Predictions of a model fitted to DFT for possibly hypothetical materials (not calculations).

formula & space group & method & remark & result \\
\hline
Lu(TeO3)F & P21/m & ML-r2SCAN & - & electron effective mass 1.30 m_e \\
BiScO$_{3}$/SrSnO$_{3}$ interface, coherently strained to (001)-oriented NaNbO$_{3}$ & - & an ML model of a dielectric-dependent hybrid + spin-orbit coupling & this method failed a lab check & valence band offset of the first layer with respect to the second layer 1.70 eV \\